* tetragonal CaRe2Si18Ni4W6 (I4/mcm, no. 140): ML-r²SCAN resistivity scaling figure of merit ρλ for the best axis 31 ×10⁻¹⁶ Ω m²
* monoclinic Nb2Fe3Pt4 (C2/m, no. 12): ML-r²SCAN resistivity scaling figure of merit ρλ for the best axis 13 ×10⁻¹⁶ Ω m²